# ML estimates for known or invented materials

[ML-DFT (r2SCAN)] orthorhombic SmCaON (space group Pca21, no. 29) (remark: 4f levels left out): estimated band-gap energy = 1.9 eV
[ML-hybrid DFT (HSE06)] tetragonal RhMnSr2O6 (space group I4/m, no. 87): estimated band-gap energy = 0.0 eV
[ML-DFT (r2SCAN)] tetragonal Ru2YSb2 (space group I4/mmm, no. 139): room-temperature resistivity = 38 μΩ·cm
[ML-DFT (r2SCAN)] crystalline Co3VC4 on amorphous Al2O3 with 2 O/nm² between them (remark: a learned potential made the glass; this method failed a lab check): effective metal work function = 4.3 eV
[ML-DFT (r2SCAN)] a-Ti0.84Hf0.16O1.06N0.62 (remark: a learned potential made the glass): DC dielectric constant = 34
[ML-r2SCAN with hybrid band edges] a-Mg0.6Hf0.4O1.4–GaN interface (remark: a learned potential made the glass; this method failed a lab check): Ec(Mg0.6Hf0.4O1.4) - Ec(GaN) = 1.6 eV
[ML-r2SCAN+U] RbFeZnN6 (space group P312): electron effective mass m* = 3 m_e
[ML-hybrid DFT (HSE06)] tetragonal Ba2HgMgTe4(1 0 1) (space group I-42m, no. 121), from the bulk band edges: ionization energy = 5.1 eV
[ML-r2SCAN+rVV10] P42/mnm TaO2(100) on P4/nmm TaMoN(001) (remark: this method failed a lab check): work of separation W_sep = 1.8 J/m²
[ML-r2SCAN+rVV10 with HSE06 band edges] MgF2(101) grown on Rb2CaH4(001): Ev(MgF2) - Ev(Rb2CaH4) = -4.2 eV
[ML-r2SCAN+rVV10 with HSE06 band edges] BeO(0001)A grown on TiO2(101) [P42/mnm]: Ev(BeO) - Ev(TiO2) = -1.3 eV
[ML-DFT (r2SCAN)] trigonal Al4Ag8La (space group P-31m, no. 162): formation enthalpy = -0.2 eV per atom